Machine-learning estimates, not calculations

Calculations on orthorhombic SrSn(001) deposited on cubic PbSe(100) with ML-predicted r2SCAN+rVV10 (remark: this method failed a lab check: work of separation) yield an interfacial work of separation of 0.81 J/m^2.
Calculations on the B-terminated W2B(001)/Ni(111) interface with ML-predicted r2SCAN+rVV10 (remark: this method has passed no lab check, and failed one on pairs that react) yield an interfacial work of separation of 4.66 J/m^2.
Calculations on I-43d Sc4C3(110) on P21/m ZrS3(001) with ML-predicted r2SCAN+rVV10 yield an interfacial work of separation of 2.25 J/m^2.
With ML-predicted r2SCAN+rVV10, we obtain for hexagonal ZrTe(10-11) deposited on hexagonal Nb3Te4(10-10) an interfacial work of separation of 1.65 J/m^2.
With ML-predicted r2SCAN+rVV10, we obtain for Fd-3m TiW(110) [bcc (110)] on Pnma Ca3SiO(100) (remark: this method failed a lab check: work of separation) an interfacial work of separation of 1.46 J/m^2.
With ML-predicted r2SCAN+rVV10, we obtain for Pm-3m PrMg(111) on F-43m SiC(111)A (remark: this method failed a lab check: work of separation) an interfacial work of separation of 3.75 J/m^2.
With ML-predicted r2SCAN+rVV10, we obtain for rhombohedral RbSmO2(10-14) deposited on monoclinic YTaO4(010) an interfacial work of separation of 0.97 J/m^2.
With ML-predicted r2SCAN+rVV10, we obtain for hexagonal NbAu2(10-10) deposited on trigonal Mg3Sb2(0001) (remark: this method failed a lab check: work of separation) an interfacial work of separation of 2.38 J/m^2.
With ML-predicted r2SCAN+rVV10, we obtain for cubic ScPt(111) deposited on orthorhombic V2MoO8(010) (remark: this method failed a lab check: work of separation) an interfacial work of separation of 4.31 J/m^2.
With ML-predicted r2SCAN+rVV10, we obtain for hexagonal Zr5Si3(10-10) deposited on tetragonal SrTiN2(001) (remark: this method failed a lab check: work of separation) an interfacial work of separation of 1.84 J/m^2.
With ML-predicted r2SCAN+rVV10, we obtain for tetragonal Cu2HgGeS4(001) deposited on tetragonal Cu2CdSnS4(001) an interfacial work of separation of 0.53 J/m^2.
Calculations on tetragonal NbRu(101) deposited on rhombohedral RbPrSe2(0001) with ML-predicted r2SCAN+rVV10 (remark: this method failed a lab check: work of separation) yield an interfacial work of separation of 0.43 J/m^2.